Q: What does ML-DFT-r2SCAN give for P4Se5 in P6322 (at 300 K)?
A: The lattice thermal conductivity κ_pure of isotopically pure material is 1.35 W/m·K.